Compound, Symmetry, Case, Theory, Remark, Result
InAs channel with an amorphous Sc2O3 dielectric, -, -, ML-r2SCAN with hybrid band edges, a learned potential made the glass; this method failed a lab check, electron injection barrier 3.30 eV
"interface of La0.5Bi0.5Al0.5Sc0.5O3 with KTaxNb1−xO3 (x = 0.5), pseudomorphic on La0.5Bi0.5Al0.75Sc0.25O3(001)", -, -, an ML model of a dielectric-dependent hybrid + spin-orbit coupling, this method failed a lab check, valence-band edge of the first layer above that of the second layer 1.08 eV
CaAg2Nb4O12, P4/nbm, -, ML-DFT-r2SCAN, -, hole effective mass mp* 3.4 m₀
BiIn3Te6, P-1, -, ML-DFT-r2SCAN, -, hole effective mass mp* 0.68 m₀
"interface of AlxGa1−xN (x = 0.375) with InxAl1−xN (x = 0.0625), pseudomorphic on Al0.25Ga0.75N(10−10)", -, -, ML-HSE06 + spin-orbit coupling, this method failed a lab check, valence-band edge of the first layer above that of the second layer 0.37 eV
VZr/amorphous Al2O3 interface, -, -, ML-DFT-r2SCAN, a learned potential made the glass; this method failed a lab check, WF_eff 3.63 eV
triclinic CeMo7Te16, P1, -, ML-r2SCAN+rVV10, -, bulk elastic modulus 36.8 GPa
hexagonal NdPdTl(10-10) slab, P-62m, -, an ML model of the study of adsorption in HSE06 (starting from r2SCAN's structures), -, HSE06-calculated hydrogen adsorption energy ΔE_H -0.57 eV
orthorhombic NbCoN2, Pnma, -, ML-DFT-r2SCAN, -, intraband plasma frequency 1.86 eV
orthorhombic NaHoPbO4, Pnma, -, "ML-r2SCAN, quasi-harmonic to first order", -, direction-averaged linear expansion coefficient αL(300 K) computed with the r2SCAN functional 11.2 ×10⁻⁶ K⁻¹
rhombohedral H17Hf9N17, R3m, -, ML-DFT-r2SCAN, -, bulk elastic modulus 74 GPa
monoclinic C26H22Pt2Br6S4, C2/m, -, ML-r2SCAN+rVV10, -, formation energy from the elements -0.05 eV per atom
monoclinic In8Te2S, C2/m, -, ML-DFT-HSE06, -, estimated Eg 0.00 eV
Zr7Mn21Co6Ni3S43, R-3m, -, ML-r2SCANh, -, estimated Eg 0.48 eV
cubic Ba12MgCu3(111) slab, P23, -, ML-DFT-r2SCAN, -, vacuum work function 2.34 eV
trigonal AuInTe, P3m1, -, ML-DFT-HSE06, -, estimated Eg 0.00 eV
Si8IrP7, F-43m, (110) surface, ML-DFT-r2SCAN, -, γ_surf 1.13 J m⁻²
"tetragonal CuInS2 (110) on top of cubic Rb2O (110), lattice match 2", -, -, ML-r2SCAN+rVV10 with HSE06 band edges, -, valence-band edge of the film above that of the substrate -0.14 eV
monoclinic NiLu2Si3O10, P21/m, -, ML-DFT-r2SCAN, -, effective mass of electrons 32 m₀
tetragonal CeZn4Cu2Ni2Sb2Pd(001) slab, P4mm, -, ML-r2SCAN+rVV10, -, vacuum work function 3.12 eV
hexagonal BaNi5Ga3, P63/mmc, -, ML-DFT-r2SCAN, -, intraband plasma frequency 3.42 eV
"non-crystalline Si–Ta–O (29.9 at.% Si, 3 at.% Ta and 67.2 at.% O)", -, -, ML-r2SCAN+rVV10, a learned potential made the glass, mass density (ρ) 2.69 g/cm^3
monoclinic Nd3BiSc4O12, Pm, "neutral vacant O site, at the O-rich extreme", ML-DFT-r2SCAN, -, formation enthalpy 5.49 eV
"hexagonal YGa2 (0001)/tetragonal HfSiO4 (101) interface, lattice match 2", -, -, ML-r2SCAN+rVV10, this method failed a lab check, work of separation W_sep 1.89 J m⁻²